Estimates, from a fitted model

# ML-estimated refractive index; ML-estimated average volume per atom [Å³]
DyTiO<sub>3</sub>Cl is 2.0 15.06
Be<sub>2</sub>SeO<sub>3</sub>F<sub>2</sub> (Pnma) is 1.6 11.39
Cl<sub>3</sub>H<sub>4</sub>NZn is 1.6 15.39
TiTe2Cl12 is 2.0 29.3
Zn2La3Sb3O14 is 2.0 13.04
Ba<sub>3</sub>Zn<sub>6</sub>Si<sub>4</sub>SbO<sub>20</sub> is 1.8 13.36
Ce<sub>2</sub>Ti<sub>2</sub>O<sub>7</sub> is 2.3 12.56
InS<sub>6</sub>VBa<sub>2</sub> is 2.6 24.6
Re<sub>2</sub>As<sub>2</sub>O<sub>9</sub> (Cc) is 2.1 13.83
BaCa(TiO<sub>3</sub>)<sub>2</sub> is 2.4 12.12
CsCo0.85Cu0.15Cl3 is 1.7 27.4
CuAl<sub>0.97</sub>In<sub>0.03</sub>S<sub>2</sub> is 2.4 18.57
In<sub>2</sub>PdF<sub>6</sub> is 1.7 14.41
Sr<sub>2</sub>Nd<sub>7</sub>VO<sub>15</sub> is 2.1 15.46
CuGa0.94In0.06Se2 (I-42d) is 2.9 22.0
Li2BH4ClO4 is 1.5 9.72
Ba<sub>4</sub>NaB<sub>3</sub>O<sub>9</sub> is 1.7 14.75
(NH<sub>4</sub>)<sub>2</sub>PtI<sub>6</sub> is 2.3 20.6
Zn<sub>3</sub>Si<sub>2</sub>W<sub>3</sub>O<sub>16</sub> is 2.1 11.33
LiLa(PdO3)2 is 2.7 11.62
Cs<sub>2</sub>IrBr<sub>6</sub> (Fm-3m) is 1.9 33.5
Na2PtF6 is 1.5 12.99
Ba2.4Sr0.6ScCO3F7 is 1.6 15.02
TiTl<sub>2</sub>Cl<sub>6</sub> is 2.1 26.3
Ag2CaSiO4 is 2.0 13.24